Calculated results with some random noise added

formula	case	method	complex binding energy (N$_{\mathrm{O}}^{•}$ + Ta$_{\mathrm{Hf}}^{•}$ ⇌ (N$_{\mathrm{O}}$-Ta$_{\mathrm{Hf}}$)$^{••}$, energy cost of separating the pair) [eV]
ferroelectric orthorhombic hafnium oxide	pair made of nitrogen at the oxygen position and tantalum at the hafnium position (N$_{\mathrm{O}}$–Ta$_{\mathrm{Hf}}$)	approximate hybrid DFT (HSE06)	-0.44